Q: What does ML-HSE06 with spin–orbit coupling give for the GaAs<sub>0.3125</sub>P<sub>0.5</sub>Sb<sub>0.1875</sub>/In<sub>0.0625</sub>Al<sub>0.8125</sub>Ga<sub>0.125</sub>As heterojunction on a (110) Hg<sub>0.3125</sub>Mg<sub>0.6875</sub>S substrate (remark: this method failed a lab check)?
A: The electron barrier from the first layer into the second is 0.14 eV.